Estimates for ideal, clean interfaces

{"compound": "Fd-3m YRh2(110) on Pm-3m MgPd(110)", "method": "surrogate r²SCAN+rVV10", "work of separation (WoS) [J m-2]": 2.79}
{"compound": "In(110)/Si3Ge(112) [diamond structure (110)] interface", "method": "surrogate r²SCAN+rVV10", "remark": "this method failed a lab check: work of separation", "work of separation (WoS) [J m-2]": 1.52}
{"compound": "Ta3B2(100)/Zn(0001) interface", "method": "surrogate r²SCAN+rVV10", "work of separation (WoS) [J m-2]": 3.07}
{"compound": "CoB(001)/YB12(111) interface", "method": "surrogate r²SCAN+rVV10", "work of separation (WoS) [J m-2]": 5.33}
{"compound": "YRh2(110)/Ir(100) interface", "method": "surrogate r²SCAN+rVV10", "work of separation (WoS) [J m-2]": 4.49}
{"compound": "P63/mmc Ti2AlC(0001) on R-3m Bi2Te2Se(0001)", "method": "surrogate r²SCAN+rVV10", "remark": "this method failed a lab check: work of separation", "work of separation (WoS) [J m-2]": 2.4}
{"compound": "C2/c Cu6Sn5(110) on F-43m SiGe(110)", "method": "surrogate r²SCAN+rVV10", "remark": "this method failed a lab check: work of separation", "work of separation (WoS) [J m-2]": 1.83}
{"compound": "NbRu(101)/ThSe2(100) interface", "method": "surrogate r²SCAN+rVV10", "remark": "this method failed a lab check: work of separation", "work of separation (WoS) [J m-2]": 1.83}
{"compound": "MgPd(110)/Ru2Si(001) interface", "method": "surrogate r²SCAN+rVV10", "work of separation (WoS) [J m-2]": 2.92}
{"compound": "P63/mcm Hf5Ge3(10-10) on P42/mnm RuO2(100)", "method": "surrogate r²SCAN+rVV10", "work of separation (WoS) [J m-2]": 5.52}
{"compound": "TiO2(110) (brookite type)–La(111) interface", "method": "surrogate r²SCAN+rVV10", "remark": "this method failed a lab check: a work of adhesion's change between two substrates", "interfacial cleavage energy [J m-2]": 2.35}
{"compound": "orthorhombic perovskite-structured YAlO3(001)–Ag(111) interface", "method": "surrogate r²SCAN+rVV10", "remark": "this method failed a lab check: a work of adhesion's change between two substrates", "interfacial cleavage energy [J m-2]": 0.85}
{"compound": "P6/mmm ThIr5(0001) on P42/mnm CoGa3(111)", "method": "surrogate r²SCAN+rVV10", "work of separation (WoS) [J m-2]": 4.23}
{"compound": "Ta3B2(110)/LaMg(100) interface", "method": "surrogate r²SCAN+rVV10", "work of separation (WoS) [J m-2]": 2.95}
{"compound": "KF(100)/Ba2In2O5(100) interface", "method": "surrogate r²SCAN+rVV10", "work of separation (WoS) [J m-2]": 0.69}
{"compound": "Ti2GaN(0001)/PbCl2(001) interface", "method": "surrogate r²SCAN+rVV10", "remark": "this method failed a lab check: work of separation", "work of separation (WoS) [J m-2]": 2.02}
{"compound": "ScPtSb(110)/LaTaO4(001) interface", "method": "surrogate r²SCAN+rVV10", "work of separation (WoS) [J m-2]": 1.38}
{"compound": "MgV2O6(001)/GdNbO4(010) interface", "method": "surrogate r²SCAN+rVV10", "work of separation (WoS) [J m-2]": 0.71}
{"compound": "P63mc MgTe(10-10) on C2/m Ga4GeO8(20-1)", "method": "surrogate r²SCAN+rVV10", "work of separation (WoS) [J m-2]": 0.84}
{"compound": "Ti(0001)/Nb3Si(100) interface", "method": "surrogate r²SCAN+rVV10", "work of separation (WoS) [J m-2]": 4.44}
{"compound": "ThIr5(10-10)/CuTe(001) interface", "method": "surrogate r²SCAN+rVV10", "work of separation (WoS) [J m-2]": 1.99}
{"compound": "MgSiAs2(001)/LuN(100) interface", "method": "surrogate r²SCAN+rVV10", "work of separation (WoS) [J m-2]": 0.55}
{"compound": "LaCuO3(10-14)/CdF2(110) interface", "method": "surrogate r²SCAN+rVV10", "remark": "this method failed a lab check: work of separation", "work of separation (WoS) [J m-2]": 1.13}
{"compound": "PdGa(100)/V3Si(110) interface", "method": "surrogate r²SCAN+rVV10", "work of separation (WoS) [J m-2]": 3.91}